ML estimates.

Compound & Functional & Remark & E_c − E_F at the interface [eV] \\
\hline
interface between WN and ZnS(001) & ML-r²SCAN with HSE06 band edges & this method failed a lab check & 1.27 \\
Nb2AlC on GaAs(110) & ML-r²SCAN with HSE06 band edges & this method failed a lab check & 0.34 \\
interface between NbPd3 and Ge(110) & ML-r²SCAN with HSE06 band edges & this method failed a lab check & 0.55 \\
Nb4N5 on AlN(10-10) & ML-r²SCAN with HSE06 band edges & this method failed a lab check & 2.66 \\
interface between YRh2 and N-terminated diamond(110) & ML-r²SCAN with HSE06 band edges & this method failed a lab check & 2.81 \\
interface between Y3Si5 and 3C-SiC(110) & ML-r²SCAN with HSE06 band edges & this method failed a lab check & 0.50 \\
interface between Ir and ZnO(000-1) & ML-r²SCAN with HSE06 band edges & this method failed a lab check & 0.10 \\
interface between HfPt3 and BAs(001) & ML-r²SCAN with HSE06 band edges & this method failed a lab check & 1.34 \\
interface between ScGa and InGaAs2(110) & ML-r²SCAN with HSE06 band edges & this method failed a lab check & -0.27 \\
interface between Pt3In and InP(110) & ML-r²SCAN with HSE06 band edges & this method failed a lab check & 0.41 \\
interface between ZrOs and Ge(111) & ML-r²SCAN with HSE06 band edges & this method failed a lab check & 0.41 \\
interface between SnP3 and AlP(001) & ML-r²SCAN with HSE06 band edges & this method failed a lab check & 0.55 \\
interface between Ta3Sn and In2AsP(001) & ML-r²SCAN with HSE06 band edges & this method failed a lab check & 0.03 \\
interface between V3Ge and GaN(0001) & ML-r²SCAN with HSE06 band edges & this method failed a lab check & 0.50 \\
interface between Cu2As and SiGe(110) & ML-r²SCAN with HSE06 band edges & this method failed a lab check & 0.70 \\
interface between HfCo2 and InAlAs2(110) & ML-r²SCAN with HSE06 band edges & this method failed a lab check & 0.41 \\
interface between TaPt3 and 3C-SiC(110) & ML-r²SCAN with HSE06 band edges & this method failed a lab check & 0.67 \\
interface between GdSi2 and N-terminated diamond(110) & ML-r²SCAN with HSE06 band edges & this method failed a lab check; 4f levels left out & 2.57 \\
interface between ZrNi2Ga and Si(001) & ML-r²SCAN with HSE06 band edges & this method failed a lab check & 0.35 \\
interface between LaPd3 and β-Ga2O3(100) & ML-r²SCAN with HSE06 band edges & this method failed a lab check & 0.17 \\
interface between Nb5Si3 and 4H-SiC(000-1) & ML-r²SCAN with HSE06 band edges & this method failed a lab check & 1.45 \\
interface between YGe and AlSb(110) & ML-r²SCAN with HSE06 band edges & this method failed a lab check & 0.79 \\
interface between TiCu and Si(110), with interfacial In & ML-r²SCAN with HSE06 band edges & this method failed a lab check & 0.37 \\
interface between NbIr3 and Ga2AsSb(001) & ML-r²SCAN with HSE06 band edges & this method failed a lab check & 0.18 \\
interface between ZrVSi and Cd2SeTe(001) & ML-r²SCAN with HSE06 band edges & this method failed a lab check & -0.05 \\
RhSb on GaN(000-1) & ML-r²SCAN with HSE06 band edges & this method failed a lab check & 1.66 \\
interface between TiSi2 and ZnO(10-10) & ML-r²SCAN with HSE06 band edges & this method failed a lab check & -0.22 \\
interface between PdCu and diamond(001) & ML-r²SCAN with HSE06 band edges & this method failed a lab check & 4.31 \\
interface between ScPd2Ga and 3C-SiC(001) & ML-r²SCAN with HSE06 band edges & this method failed a lab check & 0.53 \\
Y5Sn3 on ZnS(001) & ML-r²SCAN with HSE06 band edges & this method failed a lab check & 0.76 \\
interface between WSi2 and In2AsP(001) & ML-r²SCAN with HSE06 band edges & this method failed a lab check & -0.03 \\
interface between CoSb and 4H-SiC(0001) & ML-r²SCAN with HSE06 band edges & this method failed a lab check & 1.10 \\